Q: What does ML-r2SCAN and r2SCAN+rVV10 give for C<sub>2</sub>H<sub>3</sub>InO<sub>5</sub> (space group R3, No. 146)?
A: The electronic contribution to the dielectric constant is 2.58.

Q: What does ML-HSE06 give for ErLuO2(O2) (space group Cm)?
A: The electronic contribution to the dielectric constant is 3.68.

Q: What does ML-r2SCAN+rVV10 with HSE06 band edges give for a rhombohedral ZnSnF<sub>6</sub>(01-12)/tetragonal Tb<sub>2</sub>O<sub>2</sub>Te(101) heterostructure (remark: 4f levels left out)?
A: The barrier height for holes going from ZnSnF<sub>6</sub> to Tb<sub>2</sub>O<sub>2</sub>Te is -6.22 eV.

Task: estimate the ML-r2SCAN result for the (100) face of ZnScN (space group Pmma, No. 51).
Answer: vacuum work function 3.65 eV

Q: What does ML-r2SCAN+rVV10 give for a-Ta<sub>2</sub>O<sub>5</sub>-BaO (molar ratio 68.1:31.9) (remark: a learned potential made the glass)?
A: The mass per unit volume is 7.25 g/cc.

Q: What does ML-r2SCAN+rVV10 with HSE06 band edges give for trigonal BaMg<sub>2</sub>P<sub>2</sub>(0001) contacted by cubic TiC(100) (remark: this method failed a lab check)?
A: The electron injection barrier is 0.76 eV.

Q: What does ML-r2SCAN give for the (1-11) face of HfBi<sub>2</sub>Ir<sub>2</sub>O<sub>9</sub> (space group P-1, No. 2) (from the bulk band edges)?
A: The ionization potential (IP) is 5.10 eV.

Q: What does ML-r2SCAN+rVV10 with HSE06 band edges give for rhombohedral B<sub>6</sub>As(10-11) contacted by cubic FeNi<sub>3</sub>(100) (remark: this method failed a lab check)?
A: The electron injection barrier is 1.57 eV.

Task: estimate the ML-HSE06 + SOC result for CdS0.4375Se0.5625/Zn0.4375Cd0.5625Te on ZnTe(001) (remark: this method failed a lab check).
Answer: barrier height for holes going from CdS<sub>0.4375</sub>Se<sub>0.5625</sub> to Zn<sub>0.4375</sub>Cd<sub>0.5625</sub>Te -1.05 eV

Q: What does ML-r2SCAN give for amorphous SiO2/HfO2 with an oxide layer of 75% Ba and 25% La (remark: a learned potential made the glass; this method failed a lab check; the HfO2 is largely crystalline)?
A: The ΔV<sub>th</sub> is -1.213 V.

Q: What does ML-r2SCAN give for Mg<sub>3</sub>Sb<sub>2</sub>S<sub>4</sub>O<sub>4</sub> (space group C2/c, No. 15)?
A: The rigidity modulus is 39.0 GPa.

Q: What does ML-r2SCAN give for Nb and Ta on each other's sites in Ta2Nb (space group Fmmm) (charge: 0)?
A: The ΔE for site exchange of a nearby atom pair is -0.01 eV.